# Machine-learning estimates for known or invented materials (not calculations)

We ran ML-r2SCAN+rVV10 with HSE06 band edges on Y(0001) on NaTaO3(120) (orthorhombic perovskite structure) and found that its n-type Schottky barrier is -0.11 eV.